Estimates, from a fitted model

Columns: ML-estimated E_g [eV]; ML-estimated formation enthalpy [eV/atom]; ML-estimated thermal conductivity [W/mK]
Zn0.6Cd0.4Y2Se4 (Fd-3m) = 1.80 -1.73 1.75
Mg0.94Ca0.06S = 5.04 -1.78 4.86
Pb0.8In5.2Se7 (P21/m) = 1.28 -0.60 0.77
H2O13Zr6 = 5.08 -3.41 3.25
CoGd2O7Se = 3.15 -2.41 2.32
Ba1.99Cd0.01YTaO6 = 4.57 -3.50 3.29
AgLaS6Sn2 = 1.37 -0.95 0.64
Rb0.7K0.3SbTe2 = 0.63 -0.55 0.55
NaLiCd0.3Zn0.7S2 = 3.18 -1.24 1.81
Al3Ag3Sn3Pb2Se16 = 1.58 -0.56 0.448
RbZn2B3O7 = 4.70 -2.40 2.81
Zn0.85Ga0.1As0.15S0.9 = 2.62 -0.90 3.33
Si0.06Ge0.94PdO3 = 2.51 -1.42 10.5
Ba0.9Zn0.1ScCuS3 = 2.08 -1.83 1.37
Sr0.25Ba0.75BiSe3 (P212121) = 0.83 -1.12 0.408
Ca0.2Ba1.612H2.618Br = 3.18 -1.20 1.54
Ba2Mn2O8W = 1.80 -2.62 1.74
Ba3Mo2N6 (I4/mmm) = 1.68 -0.87 3.75
LiCdAs = 0.60 -0.55 4.37
Mg3P0.7Sb1.3 = 0.81 -0.60 1.65
Eu0.95Ba0.05HBr = 2.42 -1.64 1.79
Ba2CoW0.98Mo0.02O6 = 2.41 -2.64 2.89
Rb2CdGe3Se8 = 2.24 -0.70 0.60
Cl0.99H1.01 = 8.95 -0.60 2.87
Zn0.94Fe0.01Cr0.0375Ta0.0125O = 3.33 -1.83 11.0
AlFe(BiO3)2 = 2.38 -1.90 2.54
ZnSe0.32Te0.68 = 2.20 -0.68 5.9
Te0.98Se0.02 = 0.35 -0.02 1.54
N2H8Si0.9Sn0.1F6 = 8.09 -1.64 1.93
Na3WCl0.7Br0.3O4 = 4.90 -2.23 1.58
K1.95Na0.05Dy2Ti3O10 = 3.37 -3.31 1.94
Mn3GaI3Br6 = 3.52 -0.99 0.71